Machine-learning estimates for known or invented materials (not first-principles results).

ML-r²SCAN+rVV10 predicts that strontium niobium gallium arsenide (Sr$_{9}$Nb$_{3}$GaAs$_{13}$) [P6$_{3}$/mcm] has an enthalpy of formation of -1.12 eV atom⁻¹.
ML-r2SCAN meta-GGA predicts that Pd2Ag3 [R-3c] has an enthalpy of formation of -0.04 eV atom⁻¹.
ML-r2SCAN meta-GGA gives Y4Th3OsGe2Si10 [Pm] an enthalpy of formation of -0.72 eV atom⁻¹.
ML-DFT (PBEsol) gives Ta$_{2}$La$_{2}$O$_{7}$Cl$_{2}$ [P4$_{2}$/m] an enthalpy of formation of -3.04 eV atom⁻¹.